compound, symmetry, theory, Drude plasma frequency [eV]
AlCu2Sr2, "Fdd2, #43", ML-r2SCAN, 2.96